# Values estimated by a neural network

| Compound | Symmetry | System | Functional | Remark | Result |
|---|---|---|---|---|---|
| Zn2Ge3O8 | C2/c | Nb on Zn's site | ML-DD-RSH-CAM | further charges may be stable | ε(1+/0) − E_v 5.41 eV |
| monoclinic MgCdAg4Ge2S8 | Pc, No. 7 | (10-1) surface, from the bulk band edges | ML-HSE06 | - | VBM depth below vacuum 6.57 eV |
| Ce2Al17 | Amm2 | (001) surface | ML-r2SCAN | - | r²SCAN ΔE_ads(O) -1.86 eV |
| a-SiO2/a-HfO2 (oxide layer: 75% Pr + 25% Mg) | - | - | ML-r2SCAN | a learned potential made the glass; this method failed a lab check; the HfO2 is largely crystalline | threshold voltage shift -0.567 V |
| orthorhombic Y6Cu6Ag3Ge4Pd6 | C222, No. 21 | - | ML-r2SCAN | - | predicted energy gap 0.00 eV |
| monoclinic ordered NiGe0.4Si0.6 | P21/c, No. 14 | - | ML-r2SCAN | - | heat of formation -0.37 eV/atom |
| tetragonal TbCo4B4 | P42/nmc, No. 137 | interchange of one Co atom and one B atom, charge: 0 | ML-r2SCAN | - | swap energy ΔE_swap for two nearby atoms 2.17 eV |
| tetragonal CsRbK2OCl2 | I4mm, No. 107 | - | ML-r2SCAN+rVV10 | - | predicted energy gap 1.43 eV |
| Ta(110)–Y2Si2O7(110) (thortveitite type) interface | - | - | ML-r2SCAN+rVV10 | this method failed a lab check | W_sep 1.49 J m⁻² |
| Si:H glass (64 at.% Si and 36 at.% H, density 1.776 g/cm³) | - | - | ML-r2SCAN | a learned potential made the glass | static dielectric constant ε_0 9.4 |
| CaBaAs2O7 | P-1 | (100) surface, from the bulk band edges | ML-r2SCAN+U | - | VBM depth below vacuum 7.16 eV |
| tetragonal TiAl3(101)/cubic CdSe(110), fit 2 | - | - | ML-r2SCAN+rVV10 with HSE06 band edges | this method failed a lab check | φ_Bn -0.30 eV |
| orthorhombic TaRhS4 | Pmn21, No. 31 | (010) surface, from the bulk band edges | ML-r2SCAN | - | VBM depth below vacuum 6.09 eV |
| hexagonal Gd3Ni8Al | P63/mmc, No. 194 | - | ML-r2SCAN | - | unscreened plasma frequency 2.41 eV |
| cubic Laves phase ZrW2(100)/B3 BeTe(110) | - | - | ML-r2SCAN+rVV10 with HSE06 band edges | this method failed a lab check | φ_Bn 1.21 eV |
| Ge5Te3Se7 | I212121 | - | ML-DD-RSH-CAM with spin-orbit coupling | - | predicted energy gap 1.81 eV |